These calculated values have been blurred a little, so none is exact.

For a system consisting of vacancy-assisted diffusion of substitutional Ca on Y sites in rhombohedral YOF (R-3m, no. 166, -4 charge state) (remark: The guest and the vacancy have formal charges of one sign, so they may repel, and be kept together only by the definition), the approximate r²SCAN upper bound on the migration barrier (in all three dimensions) is about 3.55 eV.
Approximate r²SCAN puts the partition energy (inside Al0.25Ga0.75N less inside GaN) for Sc in place of Al or Ga at the interface of Al0.25Ga0.75N on GaN(0001) (2.85×10¹⁴ per cm²) at about 0.06 eV.
Next is As on N's site next to Sc on Ga's site in wurtzite GaN (P63mc), where approximate r²SCAN puts the lowest energy found relative to the nearest pair (charge 0, 3.74 Å apart) at -0.13 eV.
Approximate r2SCAN+rVV10 with HSE06 band edges puts the hole barrier for a cubic TmMg (110)/cubic Mg2Sn (111) Schottky contact (remark: this method failed a lab check: a barrier's change between two metals on one substrate; 4f levels left out) at about 0.1 eV.
We report the approximate r²SCAN migration barrier (in all three dimensions) for Cu hopping between interstitial positions in zincblende BAs (F-43m, no. 216, +1 charge state) as 1.3 eV.
Turning to a Σ13(134) grain boundary in Rh with S in hole 3, the approximate r2SCAN (Ansatz, on a learned potential's structure, mesh ang: 11.9) segregation energy per defect amounts to -2.40 eV.
The approximate HSE06 data give the metastable transition level below conduction band (+1/0) for S on the O site neighboring an O vacancy defect (S_O–Vac_O) in alpha-quartz SiO2 (P3_221, no. 154) as about 6.2 eV.
